| Formula | Symmetry | System | Theory | Remark | Result |
|---|---|---|---|---|---|
| a-SiO$_2$-Na$_2$O (molar ratio 91.3:8.7) | - | - | ML-r2SCAN+rVV10 | a learned potential made the glass | formation energy -2.91 eV/atom |
| a-SiO$_2$–ZnO–HfO$_2$ (52 mol% SiO$_2$, 43 mol% ZnO, 5 mol% HfO$_2$) | - | - | ML-r2SCAN+rVV10 | a learned potential made the glass | Young's modulus 75 GPa |
| cubic La$_2$Hf$_2$O$_7$ (LHO) | Fd$\bar{3}$m | Si dopant on a La site | ML-DD-RSH-CAM | further charges may be stable | transition level above valence band (0/-1) 5.85 eV |
| I41/amd YVO4(100) on P-4m2 AlInAs2(001) [zincblende (100)] | - | - | ML-r2SCAN+rVV10 with HSE06 band edges | - | valence offset (film less substrate) -4.00 eV |
| rhombohedral La$_3$ScTe$_6$ | R3m | - | ML-HSE06+D3 | - | estimated band gap 1.38 eV |
| orthorhombic As$_4$Ba$_2$Sr | Fdd2 | O dopant on an As site, in the growth that favours it most | ML-r2SCAN+rVV10 with HSE06 band edges | further charges may be stable | formation energy with Fermi level in mid gap 1.88 eV |
| TiMg9 | Cmmm | - | ML-DFT-r2SCAN | - | bulk modulus 43.6 GPa |
| tetragonal Cu$_2$O$_3$Pd | P4$_2$/mmc | - | ML-r2SCAN+U | without LO-TO splitting | top optical phonon 655 cm-1 |
| amorphous Al81B19 oxynitride with 46% N | - | - | ML-DFT-r2SCAN | a learned potential made the glass | static dielectric constant 8.6 |
| ZrTiCS | P-6m2 | (11-24) surface | an ML model of the study of adsorption in HSE06+D4 (starting from r2SCAN's structures) | - | adsorption energy of CO by HSE06+D4 -2.11 eV |
| Al$_{0.625}$Ga$_{0.375}$As/In$_{0.25}$Ga$_{0.75}$P interface on a (001) GaAs substrate | - | - | ML-HSE06+SOC | this method failed a lab check | hole barrier from the first layer into the second 0.04 eV |
| Cu$_2$CdSnTe$_4$(101) [I$\bar{4}$2m] on a BaSnO$_3$(110) [Pm$\bar{3}$m] substrate | - | - | ML-r2SCAN+rVV10 with HSE06 band edges | - | valence offset (film less substrate) 2.68 eV |
| Na2Cu(BrO3)4 | P21/c | Na migration by the interstitial mechanism, charge: 1, path: the easiest | ML-r2SCAN on a learned potential's paths | - | migration barrier 0.43 eV |
| Sc4TiGa | Cmmm | - | ML-DFT-r2SCAN | - | plasma frequency 2.04 eV |
| rhombohedral Sb (elemental antimony) | R$\bar{3}$m | dilute Fe impurity | ML-r2SCAN+rVV10 | - | heat of solution from its element 1.74 eV |
| a-Al$_2$O$_3$/largely disordered Zr$_3$Rh interface | - | - | ML-DFT-r2SCAN | a learned potential made the glass | unrelaxed work of separation 3.91 J/m² |